Surrogate-model predictions

[ML-predicted r2SCAN+rVV10] Im-3m V(110) on Imma NiFe2O4(100) [spinel (110)] (remark: this method failed a lab check: work of separation): work of separation = 3.6 J/m²
[ML-predicted r2SCAN+rVV10] HoRh(110) (Pm-3m) on NaTmS2(10-14) (R-3m) (remark: this method failed a lab check: work of separation): work of separation = 1.4 J/m²